Surrogate-model predictions

At the ML-r2SCAN+rVV10 level, Fm-3m Cu(100) on Im-3m Mo(110) shows a work per unit area to separate the interface into two free surfaces of 4.34 J/m^2.
At the ML-r2SCAN+rVV10 level, Ni(001) in contact with TaN-terminated TaN(101̄1) (tungsten carbide type) (remark: this method has passed no lab check, and failed one on pairs that react) shows a reversible work per unit area to separate the interface into two free surfaces of 4.07 J/m^2.
According to ML-r2SCAN+rVV10, a film of hexagonal ScAl₃C₃(101̄2) on hexagonal MoSe₂(0001) has a work per unit area to separate the interface into two free surfaces of 0.85 J/m^2.
At the ML-r2SCAN+rVV10 level, a film of hexagonal Nb₃S₄(112̄0) on cubic LuN(100) (remark: this method failed a lab check: work of separation) shows a work per unit area to separate the interface into two free surfaces of 1.05 J/m^2.
According to ML-r2SCAN+rVV10, a film of cubic Nb₃Sn(100) on W(110) [Im3̄m] has a work per unit area to separate the interface into two free surfaces of 4.46 J/m^2.
At the ML-r2SCAN+rVV10 level, Co(0001) in contact with CuAl2-structured Mo₂B(101) (remark: this method has passed no lab check, and failed one on pairs that react) shows a reversible work per unit area to separate the interface into two free surfaces of 4.48 J/m^2.
At the ML-r2SCAN+rVV10 level, P4/nmm InBi(001) on P6/mmm NbAu2(10-11) shows a work per unit area to separate the interface into two free surfaces of 1.48 J/m^2.
At the ML-r2SCAN+rVV10 level, I4/mmm Ba2ZrO4(001) on P63mc InN(11-20) shows a work per unit area to separate the interface into two free surfaces of 1.72 J/m^2.
At the ML-r2SCAN+rVV10 level, Im-3m Li(110) on P6/mmm LaZn5(0001) shows a work per unit area to separate the interface into two free surfaces of 2.1 J/m^2.
According to ML-r2SCAN+rVV10, a film of orthorhombic Sr₂GeSe₄(010) on cubic ScNiSb(110) has a work per unit area to separate the interface into two free surfaces of 1.58 J/m^2.
At the ML-r2SCAN+rVV10 level, Fd-3m YRh2(110) on Pm-3m Sc3InN(110) shows a work per unit area to separate the interface into two free surfaces of 3.22 J/m^2.
At the ML-r2SCAN+rVV10 level, Pnma PdGe(101) on Pm-3m LaPb3(100) shows a work per unit area to separate the interface into two free surfaces of 1.94 J/m^2.
At the ML-r2SCAN+rVV10 level, P63/mmc Hf2S(0001) on R-3m RbPrSe2(0001) (remark: this method failed a lab check: work of separation) shows a work per unit area to separate the interface into two free surfaces of 0.58 J/m^2.
According to ML-r2SCAN+rVV10, Be(0001) on Al2O3(11−20) (corundum structure) (remark: this method failed a lab check: a work of adhesion's change between two substrates) has a reversible work per unit area to separate the interface into two free surfaces of 1.16 J/m^2.
At the ML-r2SCAN+rVV10 level, F-43m YNiSb(110) on Pnma GeSe(100) shows a work per unit area to separate the interface into two free surfaces of 1.11 J/m^2.
At the ML-r2SCAN+rVV10 level, a film of tetragonal Hf₂Si(211) on cubic ZrC(100) shows a work per unit area to separate the interface into two free surfaces of 2.7 J/m^2.
According to ML-r2SCAN+rVV10, a film of hexagonal Mg(0001) on cubic LaBi(100) has a work per unit area to separate the interface into two free surfaces of 0.93 J/m^2.
At the ML-r2SCAN+rVV10 level, Zn(0001) in contact with ζ-Fe2N-structured Mo₂C(101) (remark: this method has passed no lab check, and failed one on pairs that react) shows a reversible work per unit area to separate the interface into two free surfaces of 2.67 J/m^2.
According to ML-r2SCAN+rVV10, Pmmn RuB2(001) on Pbca ZnAs(100) (remark: this method failed a lab check: work of separation) has a work per unit area to separate the interface into two free surfaces of 2.39 J/m^2.
At the ML-r2SCAN+rVV10 level, a film of cubic KZnF₃(110) on cubic CaF₂(110) shows a work per unit area to separate the interface into two free surfaces of 0.83 J/m^2.
At the ML-r2SCAN+rVV10 level, a film of hexagonal Pd₂Si(101̄0) on cubic CoSi(111) shows a work per unit area to separate the interface into two free surfaces of 3.82 J/m^2.
At the ML-r2SCAN+rVV10 level, a film of cubic InTe(111) on rhombohedral MgAl₂Se₄(0001) (remark: this method failed a lab check: work of separation) shows a work per unit area to separate the interface into two free surfaces of 0.2 J/m^2.
According to ML-r2SCAN+rVV10, a film of tetragonal CuInSe₂(101) on rhombohedral SrCN₂(112̄0) has a work per unit area to separate the interface into two free surfaces of 1.1 J/m^2.
At the ML-r2SCAN+rVV10 level, a film of rhombohedral NiS(112̄0) on cubic YRh₂(111) shows a work per unit area to separate the interface into two free surfaces of 3.32 J/m^2.
According to ML-r2SCAN+rVV10, Pm-3m VTc(110) on I4/mmm Ba4As2O(001) (remark: this method failed a lab check: work of separation) has a work per unit area to separate the interface into two free surfaces of 1.53 J/m^2.
At the ML-r2SCAN+rVV10 level, Pm-3m Cu3Au(100) on I41/amd TaBO4(110) (remark: this method failed a lab check: work of separation) shows a work per unit area to separate the interface into two free surfaces of 1.29 J/m^2.
At the ML-r2SCAN+rVV10 level, a film of cubic SrSe(100) on hexagonal WSe₂(0001) shows a work per unit area to separate the interface into two free surfaces of 0.32 J/m^2.
At the ML-r2SCAN+rVV10 level, a film of orthorhombic CrB₄(100) on hexagonal Er(0001) shows a work per unit area to separate the interface into two free surfaces of 4.79 J/m^2.
At the ML-r2SCAN+rVV10 level, a film of rhombohedral KErS₂(0001) on cubic ZrO₂(111) shows a work per unit area to separate the interface into two free surfaces of 0.23 J/m^2.
According to ML-r2SCAN+rVV10, Pm-3m PdCu3(111) on P63/mmc Zr(0001) has a work per unit area to separate the interface into two free surfaces of 4.04 J/m^2.
At the ML-r2SCAN+rVV10 level, a film of hexagonal Ru(101̄1) on monoclinic Co₂Al₉(011) shows a work per unit area to separate the interface into two free surfaces of 4.65 J/m^2.
At the ML-r2SCAN+rVV10 level, a film of monoclinic Pt₆Si₅(001) on 4H SiC(0001)B (remark: this method failed a lab check: work of separation) shows a work per unit area to separate the interface into two free surfaces of 3.31 J/m^2.